YAl3(RhO3)4 (R32)
functional: ML-r2SCAN meta-GGA
effective mass (holes): 5.3 m_e

BaTb₂O₄ (Pnma, no. 62), potassium at the barium position, growth conditions most conducive to defect formation
functional: ML-r²SCAN with HSE06 band edges
remark: further charges may be stable
formation energy ΔE_f with the Fermi level at the center of the bandgap: -0.63 eV

amorphous AlSiOxNy (Al:Si = 52:48, O:N = 61:39)
functional: ML-r2SCAN meta-GGA
remark: a learned potential made the glass
formation energy: -2.22 eV/atom

Ba₆CrGa₃PO₁₆ (P2₁, no. 4)
functional: ML-r²SCAN+U
CBM effective mass: 37 m_e

La₂SiSeS₂O₂ (P2/c, no. 13)
functional: ML-r2SCAN meta-GGA
CBM effective mass: 1.77 m_e

Be₇HgPo₆Te₂ (C2, no. 5), neutral tellurium vacancy defect, under tellurium-rich conditions
functional: ML-r2SCAN meta-GGA
E_f: 2.83 eV

La3MnInTe7 (P63)
functional: ML-r²SCAN and HSE06
static dielectric constant: 19.2

In₀.₀₆₂₅Al₀.₆₂₅Ga₀.₃₁₂₅As–Al₀.₆₂₅Ga₀.₃₇₅As₀.₃₁₂₅P₀.₆₈₇₅ heterointerface on a (001) In₀.₁₂₅Ga₀.₈₇₅As substrate
functional: ML-HSE06+SOC
remark: this method failed a lab check
band offset CBM(Al₀.₆₂₅Ga₀.₃₇₅As₀.₃₁₂₅P₀.₆₈₇₅) − CBM(In₀.₀₆₂₅Al₀.₆₂₅Ga₀.₃₁₂₅As): -0.36 eV

aluminum arsenide–InₓAl₁₋ₓAs (x = 0.6875) heterointerface on a (001) GaAs substrate
functional: ML-HSE06+SOC
remark: this method failed a lab check
band offset VBM(AlAs) − VBM(In₀.₆₈₇₅Al₀.₃₁₂₅As): -0.63 eV

amorphous B-H-N (20 at.% H and 9 at.% N, balance B, mass density 2.158 g cm⁻³)
functional: ML-r²SCAN+rVV10
remark: a learned potential made the glass
formation energy: -0.03 eV/atom

Pb₃O₂(SeO₃) (Cmc2₁, no. 36)
functional: ML-r²SCAN+rVV10
estimated energy band gap: 2.85 eV

Bi (R3̄m, no. 166), isolated As solute atom
functional: ML-r²SCAN+rVV10
E_sol relative to the pure solute element: 0.29 eV

alpha-Mn₂GeO₄
functional: ML-r2SCAN meta-GGA
estimated energy band gap: 1.23 eV

Ce2YSn2 (P4/mbm)
functional: ML-r2SCAN meta-GGA
modulus of elasticity in shear: 36.7 GPa

HfPd3B (Pm-3m)
functional: ML-DFT (PBEsol)
estimated energy band gap: 0.00 eV

FeTaO4 (P-1), neutral O vacancy, O-rich
functional: ML-r²SCANh
E_f: 4.34 eV

monolayer GeS on Cu(110)
functional: ML-r²SCAN+rVV10 with HSE06 band edges
remark: this method failed a lab check
barrier height Φ_Bn: 0.91 eV

GeFe4Ru (F-43m)
functional: ML-HSE06 hybrid DFT
estimated energy band gap: 0.00 eV

TbFe₂B₂ (001) (I4/mmm, no. 139)
functional: an ML model of the study of adsorption in HSE06 (starting from r²SCAN's structures)
hybrid-DFT (HSE06) adsorption energy for *N: -1.55 eV

Pmmn Cu3Ge(001) on R-3m Bi2Se3(0001)
functional: ML-r²SCAN+rVV10 with HSE06 band edges
remark: this method failed a lab check
barrier height Φ_Bn: -0.87 eV

TiPd₂Si (Pnma, no. 62), neutral titanium vacancy defect, under titanium-rich conditions
functional: ML-r2SCAN meta-GGA
E_f: 2.44 eV

amorphous Si69Al18B13 oxynitride with 20% N
functional: ML-r²SCAN+rVV10
remark: a learned potential made the glass
formation energy: -2.50 eV/atom

barium stannate–lanthanum scandate heterointerface on a (001) Ba₀.₅Sr₀.₅Hf₀.₇₅Sn₀.₂₅O₃ substrate
functional: an ML model of a dielectric-dependent hybrid+SOC
remark: this method failed a lab check
band offset VBM(BaSnO₃) − VBM(LaScO₃): -0.51 eV

AgVO₃ (210) (Pnma, no. 62)
functional: ML-r2SCAN meta-GGA
ionization energy: 6.91 eV

cubic NdCd(110) contact to monoclinic Cu₂SiS₃(010)
functional: ML-r²SCAN+rVV10 with HSE06 band edges
remark: this method failed a lab check; 4f levels left out
barrier height Φ_Bn: 1.09 eV

Rb₂Cd₃O₄ (C2/c, no. 15)
functional: ML-r2SCAN meta-GGA
CBM effective mass: 0.268 m_e

ZrMn₃B₂ (303̄2) (P6/mmm, no. 191)
functional: ML-DFT (PBEsol)
surface energy γ: 3.08 J m-2

CaGa2O4 (P21/m), Gd on Ca's site
functional: ML-HSE06 hybrid DFT
remark: further charges may be stable; 4f levels left out
donor level (+1/0) above E_v: 5.12 eV

amorphous Hf₀.₄₃La₀.₃₆Al₀.₂₁O₁.₇₁₅
functional: ML-r2SCAN meta-GGA
remark: a learned potential made the glass
static dielectric constant: 19.4

SrAg2(CO3)2 (P-3), Sr on Ag's site, in the growth that favours it most
functional: ML-r²SCAN with HSE06 band edges
remark: further charges may be stable
formation energy ΔE_f with the Fermi level at the center of the bandgap: 1.24 eV

calcite-type CrBO₃ (101̄4)
functional: ML-r2SCAN meta-GGA
ionization energy: 6.49 eV

monoclinic gadolinium niobate (110)/cubic barium zirconate (100)
functional: ML-r²SCAN+rVV10
remark: this method failed a lab check
work of separation W_sep: 1.84 J m-2